BaSm2TeO5 [P4/mbm], C on O's site
functional: ML-DD-RSH-CAM
remark: further charges may be stable; 4f levels left out
(0/−) defect level above the top of the valence band: 2.04 eV